{"formula": "SrCa2ZrSe4", "sg": "P321", "xc": "ML-r²SCAN+rVV10", "reflectivity at 450 nm [%]": 13.9}
{"formula": "Mg19Ga3Ag6Pd4Au2", "sg": "P4/mmm", "xc": "ML-r2SCAN meta-GGA", "ħω_p (intraband, unscreened) [eV]": 5.70}
{"formula": "Sc3Co7Ge3As", "sg": "C2/m", "xc": "ML-r2SCAN meta-GGA", "ħω_p (intraband, unscreened) [eV]": 2.21}
{"formula": "CaSnF6", "sg": "C2/c", "case": "evaluated at temperature T = 300 K", "xc": "ML-r2SCAN meta-GGA", "percentage contribution of tunneling to thermal conductivity": 35.4}
{"formula": "Sr5Zr2Ag2Rh", "sg": "P-42m", "xc": "ML-r2SCAN meta-GGA", "C66 [GPa]": 15.4}
{"formula": "CuBiNd2S5", "sg": "Cmc21", "xc": "ML-r²SCAN+rVV10", "A^U": 0.33}
{"formula": "KAgThF6", "sg": "C2/m", "case": "at 300 K", "xc": "ML-r2SCAN meta-GGA", "phonon frequency below which 90% of the heat is carried [cm⁻¹]": 231}
{"formula": "Gd6Y2N", "sg": "P-3m1", "xc": "ML-r2SCAN meta-GGA", "transverse elastic wave velocity v_t [km/s]": 1.97}